Every entry in this file is a machine-learned estimate of what the listed functional would return, not a calculated or measured result. Some random noise has been added.

For nickel monoaluminide (110) on titanium carbide (110) with a sheet density of 1.4e15 S atoms per cm² trapped beneath the film (remark: this method has passed no lab check, and failed one on pairs that react), the relaxed film-substrate work of separation at the ML-predicted r²SCAN+rVV10 level of theory is 1.85 J m-2.
Using ML-predicted r²SCAN, we find that the relaxed work of separation (impurity left on the energetically preferred surface) for the platinum(001)/baddeleyite-type hafnium oxide ($\bar{1}$11) interface after the addition of a sheet density of 1.3e15 Cl atoms per cm² (remark: not checked against measurements) is 0.5 J m-2.
In this work, the work of adhesion (energy per area to part the interface into relaxed surfaces, leaving the impurity where the energy is lower) for copper(001) on vanadium nitride (110) with 4.9e14 N atoms per square centimetre where the two meet (remark: not checked against measurements) at the ML-predicted r²SCAN level is 1.3 J m-2.
The ML-predicted r²SCAN+rVV10 value of the film-substrate work of separation (including relaxation, with the impurity remaining on the surface where it is more stable) for rhodium(001) bonded to calcium titanate (100) with 8.6 B atoms per square nanometre in between (remark: this method failed a lab check: a work of adhesion's change between two substrates) is 2.2 J m-2.
Within ML-predicted r²SCAN, the relaxed film-substrate work of separation for an overlayer of palladium(001) on C-terminated tungsten carbide (0001) with F at a coverage of 0.42 ML at the buried interface (remark: not checked against measurements) comes to 1.9 J m-2.
As for the titanium aluminide (101)-on-polar orthorhombic hafnia-type zirconia(210) interface carrying S at a dose of 9.5e14 cm^-2 (remark: not checked against measurements), the work of separation (relaxed separated slabs minus the joined interface, per unit area, with the impurity on its preferred side) with ML-predicted r²SCAN comes out at about 0.28 J m-2.
In this work, the relaxed film-substrate work of separation for nickel germanide (210) coated with titanium nitride (001), with F at an areal density of 9.0 nm^-2 at the boundary (remark: this method has passed no lab check, and failed one on pairs that react) at the ML-predicted r²SCAN+rVV10 level is about 0.75 J m-2.
In the case of the nickel(111)/polar orthorhombic hafnia-type zirconia(100) interface after the addition of a sheet density of 1.0e15 S atoms per cm² (remark: this method failed a lab check: a work of adhesion's change between two substrates), the relaxed separation energy per unit area from ML-predicted r²SCAN+rVV10 is 0.5 J m-2.
For the interfacial work of separation of CuZn(110) deposited over N at 0.62 monolayer coverage on dinickel boride (101) (remark: not checked against measurements), ML-predicted r²SCAN yields 1.54 J m-2.
The ML-predicted r²SCAN+rVV10 interfacial work of separation for niobium(110) on hafnium monosilicide (210) with a sheet density of 1.1e15 F atoms per cm² where the two meet (remark: this method has passed no lab check, and failed one on pairs that react) is 0.9 J m-2.
What does ML-predicted r²SCAN+rVV10 give for the work of adhesion (energy per area to part the interface into relaxed surfaces, leaving the impurity where the energy is lower) of rhodium(111) on rutile-type titanium dioxide (101) with 0.27 ML of H between them (remark: this method failed a lab check: a work of adhesion's change between two substrates)? about 1.3 J m-2.
For a system consisting of vanadium nitride (110) coated with chromium(110), with S at 1.4 atoms per nm² at the boundary (remark: not checked against measurements), the ML-predicted r²SCAN relaxed work of separation is 3.5 J m-2.
